Estimated by a model fitted to DFT

With ML-predicted HSE06, we obtain for the N interstitial directly beside the Sc_Ga substitutional defect in wurtzite GaN (remark: shallow levels aren't counted) a 0/-1 thermodynamic level (from VBM) of 2.44 eV.

With surrogate HSE06, we obtain for the Al_Hf substitutional defect paired with a single Na atom replacing Hf at nearest-neighbour distance in monoclinic HfO2 [P21/c] (remark: shallow levels aren't counted) a location of ε(-2/-4) above the valence band edge of 2.23 eV.

Calculations on silver at a silicon site paired with a Sn_Si substitution in diamond cubic Si [Fd-3m] with ML-estimated HSE06 (remark: shallow levels aren't counted) yield a +1/0 ionization level above the VBM of 0.2 eV.

With ML-DFT-HSE06, we obtain for a complex of a substitutional sulfur atom and a substitutional vanadium atom in cubic diamond (C) (remark: shallow levels aren't counted) a transition level above valence band (+2/+1) of 0.99 eV.

With ML-estimated HSE06, we obtain for one Lu atom in place of a host C atom in the first coordination shell of P at a site normally held by Si in 3C-SiC (remark: shallow levels aren't counted) a position of the +3/+2 level above the VBM of 0.13 eV.